Estimated by a model fitted to DFT

At the ML-predicted HSE06 level, Se on the P sublattice in the first coordination shell of one Li atom in place of a host In atom in zinc-blende InP (space group F-43m) (remark: shallow levels aren't counted) shows a transition level for 0/-1 relative to the VBM of 0.1 eV.